ML-r2SCAN predicts that Ag₂Pt₂Zn₇ (C2/m, no. 12) has a light transmittance τv of a 10 nm layer of 30.5 %.
ML-r2SCAN predicts that MgZr4Zn2 (P4/mmm) has a light transmittance τv of a 10 nm layer of 19.0 %.
ML-r2SCAN gives Pd₅CuS (R-3m, no. 166) a light transmittance τv of a 10 nm layer of 24.8 %.
ML-r2SCAN gives Ru3MoPd4 (P4/mmm) a light transmittance τv of a 10 nm layer of 11.1 %.
ML-r2SCAN gives Ca₂ZnIn₂ (C2/m, no. 12) a light transmittance τv of a 10 nm layer of 29.8 %.
ML-r2SCAN+rVV10 predicts that La₈SnAs₃Te₄ (R-3m, no. 166) has a light transmittance τv of a 10 nm layer of 54.4 %.
ML-r2SCAN predicts that Pr₂Mg₃Ir₆Pt₂N₆ (P-1, no. 2) has a light transmittance τv of a 10 nm layer of 32.9 %.
ML-r2SCAN gives NbMo2N3 (Pmn21) a light transmittance τv of a 10 nm layer of 22.5 %.